1. ordered Ge$_{0.25}$Si$_{0.75}$O$_{2}$ in P3$_{2}$21, trigonal, Na interstitial: ML-r²SCAN, against HSE06's band edges depth of the deepest CTL from the closest band edge 1.75 eV
2. Tm4Se3S3 in I213, La on Tm's site: ML-r²SCAN, against HSE06's band edges (remark: 4f levels left out) depth of the deepest CTL from the closest band edge 0.410 eV
3. Tl4UO5 in I4/m, N on O's site: ML-r²SCAN, against HSE06's band edges depth of the deepest CTL from the closest band edge 0.65 eV
4. CaCuO$_{2}$ in P2$_{1}$/m, monoclinic, missing O atom: ML-r²SCAN, against HSE06's band edges depth of the deepest CTL from the closest band edge 1.24 eV
5. BaYCuSe3 in Cmcm, interstitial Mg: ML-r²SCAN, against HSE06's band edges depth of the deepest CTL from the closest band edge 0.373 eV
6. Mg$_{14}$ZnGe$_{2}$Sb$_{9}$P$_{4}$ in P2$_{1}$, monoclinic, H interstitial: ML-r²SCAN, against HSE06's band edges depth of the deepest CTL from the closest band edge 0.252 eV
7. LaTeI in Pnma, Bi on Te's site: ML-r²SCAN+rVV10, against HSE06's band edges depth of the deepest CTL from the closest band edge 0.71 eV
8. CuBe$_{2}$AlS$_{4}$ in Pmn2$_{1}$, orthorhombic, C-for-S substitution: ML-r²SCAN, against HSE06's band edges depth of the deepest CTL from the closest band edge 1.39 eV
9. ordered Hg$_{0.2}$Zn$_{0.8}$Te in R3m, rhombohedral, Sn-for-Te substitution: ML-r²SCAN+rVV10, against HSE06's band edges depth of the deepest CTL from the closest band edge 0.61 eV
10. Cu2ZnGeS4 (CZGeS) in I-42m, Pt at an interstitial site: ML-r²SCAN, against HSE06's band edges depth of the deepest CTL from the closest band edge 0.57 eV
11. K$_{3}$Y$_{3}$AgMgGaSe$_{3}$S$_{6}$ in P1, triclinic, P-for-S substitution: ML-r²SCAN, against HSE06's band edges depth of the deepest CTL from the closest band edge 0.80 eV
12. PbLaRhTiO$_{6}$ in R3, rhombohedral, In-for-Ti substitution: ML-r²SCAN, against HSE06's band edges depth of the deepest CTL from the closest band edge 0.308 eV
13. WO3 in Pbcm, Y on W's site: ML-r²SCAN, against HSE06's band edges depth of the deepest CTL from the closest band edge 1.29 eV
14. NaInGe$_{2}$P$_{4}$ in I$\bar{4}$, tetragonal, Ag-for-Ge substitution: ML-r²SCAN, against HSE06's band edges depth of the deepest CTL from the closest band edge 0.76 eV
15. ordered Ge$_{0.5}$Si$_{0.5}$S$_{2}$ in I$\bar{4}$, tetragonal, In-for-S substitution: ML-r²SCAN, against HSE06's band edges depth of the deepest CTL from the closest band edge 1.42 eV
16. TaAg$_{3}$Te$_{4}$ in P$\bar{4}$3m, cubic, H interstitial: ML-r²SCAN+rVV10, against HSE06's band edges depth of the deepest CTL from the closest band edge 0.66 eV